formula; space group; method; remark; predicted band gap [eV]
CaNaSF; P2_1/m; ML-HSE06 hybrid DFT; -; 4.23
BiIn2S4; Imma; ML-HSE06 hybrid DFT; -; 0.00
KCaTaS4; P2_1/m; ML-HSE06 hybrid DFT; -; 3.36
CsZnBe2F8; R-3; ML-HSE06 hybrid DFT; -; 0.07
CsRbCl2; P4/mmm; ML-HSE06 hybrid DFT; -; 6.19
Ba3N2; R-3; ML-HSE06 hybrid DFT; -; 0.70
Nd14B7Sb3C8; P3m1; ML-HSE06 hybrid DFT; 4f levels left out; 0.00
CsCa2Mg2CdP2Cl5; P-1; ML-HSE06 hybrid DFT; -; 2.95